Estimated by a model fitted to DFT

compound  theory  remark  ideal work of separation (W$_{sep}$) [J/m²]
rutile IrO$_{2}$(100)/hexagonal WC(10-11) interface  surrogate r2SCAN+rVV10  -  4.21
Fm-3m ScS(100) on R-3m TlSbTe2(11-20)  surrogate r2SCAN+rVV10  this method failed a lab check: work of separation  0.57
orthorhombic V$_{3}$B$_{4}$(001)/cubic Nb$_{3}$Sn(110) interface  surrogate r2SCAN+rVV10  -  5.15
orthorhombic YSi(010)/fcc Pb(100) interface  surrogate r2SCAN+rVV10  -  1.38
fluorite-type DyH$_{2}$(111)/B2 TiRe(100) interface  surrogate r2SCAN+rVV10  -  2.93
half-Heusler VFeSb(110)/cubic CsH(100) interface  surrogate r2SCAN+rVV10  -  1
tetragonal Y$_{2}$BiO$_{2}$(001)/tetragonal WO$_{3}$(001) interface  surrogate r2SCAN+rVV10  this method failed a lab check: work of separation  2.85
rhombohedral KLaTe$_{2}$(0001)/trigonal SrZn$_{2}$P$_{2}$(0001) interface  surrogate r2SCAN+rVV10  -  0.25